Q: What does ML-r2SCAN+rVV10 with HSE06 band edges give for Cr(110) on BaO-ended BaTiO3(001) (cubic perovskite structure)?
A: The E$_c$ − E$_F$ at the interface is 0.37 eV.

Task: estimate the ML-r2SCAN meta-GGA result for amorphous Pb71Zr20Si9 oxide (remark: a learned potential made the glass).
Answer: low-frequency dielectric constant 19.8

Task: estimate the ML-HSE06 hybrid DFT result for GaSb$_3$Sn$_2$ (I4/mmm, no. 139).
Answer: predicted bandgap energy 0.00 eV

Q: What does ML-r2SCAN+rVV10 give for CrO$_8$SiW (P$\bar{1}$, no. 2)?
A: The bulk modulus K is 37.6 GPa.

Task: estimate the ML-r2SCAN meta-GGA result for As solute in Ru at 900 K.
Answer: GB segregation free energy -0.92 eV

Q: What does ML-r2SCAN with HSE06 band edges give for Cl on O's site in CaTe3O8 (C2/c) (in the growth that favours it most) (remark: further charges may be stable)?
A: The formation energy with the Fermi level at midgap is 1.87 eV.

Task: estimate the ML-r2SCAN+rVV10 result for SiWO$_x$N$_y$ glass (Si:W = 86:14, O:N = 93:7) (remark: a learned potential made the glass).
Answer: dens. 2.98 g/cc

Task: estimate the ML-r2SCAN+rVV10 with HSE06 band edges result for the BaMoO$_3$(100) (Pm$\bar{3}$m)/ZnTe(110) (F$\bar{4}$3m) interface (remark: this method failed a lab check).
Answer: E$_c$ − E$_F$ at the interface 0.80 eV

Task: estimate the ML-r2SCAN meta-GGA result for the (11$\bar{2}$2) AlFeLa surface (P$\bar{6}$m2, no. 187).
Answer: WF 3.24 eV

Task: estimate the ML-r2SCAN+rVV10 result for Cu$_3$Sn(100) (Pmmn)/La$_2$O$_3$(0001) (P$\bar{3}$m1) (remark: this method failed a lab check).
Answer: separation work 0.79 J/m²

Q: What does ML-r2SCAN meta-GGA give for I solute in Ag at 400 K?
A: The GB segregation free energy is -0.70 eV.

Q: What does ML-r2SCAN+rVV10 with HSE06 band edges give for the Ta(110) (Im$\bar{3}$m)/LiF(100) (Fm$\bar{3}$m) interface (remark: this method failed a lab check)?
A: The E$_c$ − E$_F$ at the interface is 4.91 eV.